{"formula": "Rh (001) bonded to TeO2 (101)", "xc": "ML-r2SCAN+rVV10 with HSE06 band edges", "electron barrier [eV]": 2.00}
{"formula": "Ho2Os2Al(010)", "sg": "Immm, no. 71", "xc": "ML-DFT (r2SCAN)", "work function [eV]": 3.72}
{"formula": "BaSn2Te3", "sg": "Pmc21, no. 26", "xc": "ML-hybrid DFT (HSE06)", "predicted band gap [eV]": 0.98}
{"formula": "Mn2VS4(120)", "sg": "P-1, no. 2", "xc": "ML-r2SCAN+rVV10", "ionization energy [eV]": 5.42}
{"formula": "PdSi/ZnO (000-1) contact", "xc": "ML-r2SCAN with HSE06 band edges", "remark": "this method failed a lab check", "electron barrier [eV]": 0.22}
{"formula": "Sc3Co13Si2", "sg": "Cmc21, no. 36", "case": "Si_Co–Co_Si double antisite, charge: 0", "xc": "ML-DFT (r2SCAN)", "energy to exchange two nearby atoms [eV]": 0.30}
{"formula": "Zr2Ta3Mn8NbAg4", "sg": "P21, no. 4", "xc": "ML-DFT (r2SCAN)", "phonon-limited resistivity at 300 K [μΩ cm]": 91}
{"formula": "Pd(111) on TeO2(101) (paratellurite structure)", "xc": "ML-r2SCAN+rVV10 with HSE06 band edges", "electron barrier [eV]": 1.95}
{"formula": "BaAg3GaSe4", "sg": "C2/m, no. 12", "xc": "ML-hybrid DFT (HSE06)", "predicted band gap [eV]": 1.26}
{"formula": "CuAl2 (101) (I4/mcm)/CaS (100) (Fm-3m) stack", "xc": "ML-r2SCAN+rVV10 with HSE06 band edges", "remark": "this method failed a lab check", "electron barrier [eV]": 0.85}
{"formula": "InAs–In0.75Ga0.25P heterointerface, coherently strained to (001)-oriented InP", "xc": "ML-HSE06 + SOC", "remark": "this method failed a lab check", "hole barrier from the first layer into the second [eV]": 0.49}
{"formula": "ZnSnF4", "sg": "P1", "xc": "ML-DFT (r2SCAN)", "shear modulus [GPa]": 16.2}
{"formula": "body-centered tetragonal In", "case": "dilute Ni impurity", "xc": "ML-DFT (r2SCAN)", "heat of solution from its element [eV]": 0.95}
{"formula": "Na2LuLaTe4(100)", "sg": "Imma, no. 74", "xc": "ML-r2SCAN+rVV10", "surface energy [J/m²]": 0.48}
{"formula": "AlSb/In0.875Al0.125P on GaAs(001)", "xc": "ML-HSE06 + SOC", "remark": "this method failed a lab check", "hole barrier from the first layer into the second [eV]": 1.12}
{"formula": "amorphous Ti69Nb22Si9 oxide", "xc": "ML-r2SCAN+rVV10", "remark": "a learned potential made the glass", "density [g/cm³]": 3.93}
{"formula": "Mg9Si2Ge6", "sg": "P63/m", "case": "(0001) surface", "xc": "an ML model of the study of adsorption in HSE06 (starting from r2SCAN's structures)", "adsorption energy of O by HSE06 [eV]": -1.02}
{"formula": "P63/mmc Re(0001) on Fm-3m GeTe(111)", "xc": "ML-r2SCAN+rVV10 with HSE06 band edges", "remark": "this method failed a lab check", "electron barrier [eV]": 0.12}
{"formula": "BaCaNi", "sg": "Cmcm, no. 63", "xc": "ML-DFT (r2SCAN)", "bulk modulus [GPa]": 15.9}
{"formula": "FeCoP(10-10)", "sg": "P-62m, no. 189", "xc": "ML-DFT (r2SCAN)", "work function [eV]": 4.47}
{"formula": "Ce(111) on Si2N2O(010) (sinoite structure)", "xc": "ML-r2SCAN+rVV10", "remark": "this method failed a lab check", "work of separation [J/m²]": 2.87}
{"formula": "SrCuMn2O5", "sg": "P21/c, no. 14", "xc": "ML-r2SCAN+U and HSE06", "static dielectric constant": 13.4}
{"formula": "silicon tin yttrium oxide glass (Sn/(Si+Sn+Y) = 0.27, Y/(Si+Sn+Y) = 0.1)", "xc": "ML-r2SCAN+rVV10", "remark": "a learned potential made the glass", "density [g/cm³]": 3.61}
{"formula": "Nb5AlP2", "sg": "I4/mcm, no. 140", "xc": "ML-DFT (r2SCAN)", "phonon-limited resistivity at 300 K [μΩ cm]": 36.8}
{"formula": "KNiPS4", "sg": "P42/mnm, no. 136", "xc": "ML-r2SCAN and r2SCAN+rVV10", "static dielectric constant": 5.67}
{"formula": "ZnS (110) (F-43m)/KAgO (211) (I4/mmm) interface", "xc": "ML-r2SCAN+rVV10 with HSE06 band edges", "valence offset (film less substrate) [eV]": -0.66}
{"formula": "HgSr7Te8", "sg": "F-43m, no. 216", "case": "O on the Te site, optimal growth conditions for forming the defect", "xc": "ML-r2SCAN+rVV10 with HSE06 band edges", "remark": "further charges may be stable", "formation energy with Fermi level in mid gap [eV]": 1.73}
{"formula": "amorphous Ge19Si3Te78", "xc": "ML-hybrid DFT (HSE06)", "remark": "a learned potential made the glass", "predicted gap without tail states [eV]": 1.27}
{"formula": "ZnGa2C2", "sg": "Cmce, no. 64", "xc": "ML-r2SCAN+rVV10", "formation energy [eV per atom]": 0.17}
{"formula": "hafnium aluminum calcium oxide glass (Al/(Hf+Al+Ca) = 0.17, Ca/(Hf+Al+Ca) = 0.15)", "xc": "ML-r2SCAN+rVV10", "remark": "a learned potential made the glass", "formation energy [eV/atom]": -3.62}
{"formula": "In0.5Ga0.5As/In0.5Al0.1875Ga0.3125As on GaAs0.375Sb0.625(001)", "xc": "ML-HSE06 + SOC", "remark": "this method failed a lab check", "hole barrier from the first layer into the second [eV]": 0.10}
{"formula": "MnAl2", "sg": "I4/mmm, no. 139", "xc": "ML-DFT (r2SCAN)", "formation energy [eV per atom]": -0.20}